Neural-network predictions for possibly hypothetical materials (not simulated directly):

Within ML-r²SCAN, trigonal Zn32Sn3GeAu12 (space group No. 156) is found to have a hydrostatic bulk modulus of 91 GPa.

rhombohedral Sr2Zr7O16 (space group No. 148) was studied in ML-r2SCAN shifted to the HSE06 gap, where its refractive index at 589 nm (across c) equals 2.06.